Output of a DFT surrogate for known or invented materials (not calculations)

ML-r2SCAN meta-GGA run on Ti [P6_3/mmc, no. 194], Si at infinite dilution finished: heat of solution with respect to the pure elemental solute = -1.37 eV
ML-RPBE run on Sc4Au2In5 (120) surface [Ibam, no. 72] finished: *OH adsorption energy ΔE from RPBE = -1.74 eV
ML-r2SCAN+rVV10 run on Rb2Mg3S4 [P2/c, no. 13] finished: hole effective mass = 2.17 m0
ML-r2SCAN with HSE06 band edges run on film of FeGe on 3C-SiC(001) (remark: this method failed a lab check) finished: Schottky barrier Φn = 0.41 eV
ML-HSE06 hybrid DFT run on a-GeTiMgYOx (Ge:Ti:Mg:Y = 34:26:25:15) (remark: a learned potential made the glass) finished: predicted electronic gap counting tail states = 4.58 eV
ML-r2SCAN meta-GGA run on Y3CoGa3Ge2 [P-62m, no. 189] finished: plasma frequency ωp = 2.74 eV
ML-r2SCAN meta-GGA run on RaLi8CaSi4Se2S2 [P-1, no. 2] finished: electronic dielectric permittivity εel (r2SCAN meta-GGA) = 6.43
ML-r2SCAN meta-GGA run on Ca3BN3 [P4/mmm, no. 123] finished: formation energy = -1.27 eV atom⁻¹
ML-r2SCAN meta-GGA run on TlGa(SO4)2 [C2/m] (remark: without LO-TO splitting) finished: ω_max(Γ) = 1272 cm^-1
ML-r2SCAN meta-GGA run on AcAsO3 [P2_1/c, no. 14] finished: electronic dielectric permittivity εel (r2SCAN meta-GGA) = 3.91
ML-r2SCAN+rVV10 with HSE06 band edges run on La-ended X1 oxyorthosilicate-type La2SiO5(010) covered by Cr(110) finished: Schottky barrier Φn = 1.93 eV
ML-HSE06 hybrid DFT run on Si10H16CaCuO10 [P-1, no. 2] finished: predicted VBM–CBM gap = 2.99 eV